a-Si₀.₇₉Sr₀.₂₁O₁.₃N₀.₃₃ | ML-r2SCAN+rVV10 (remark: a learned potential made the glass) | ΔE_form -2.64 eV atom⁻¹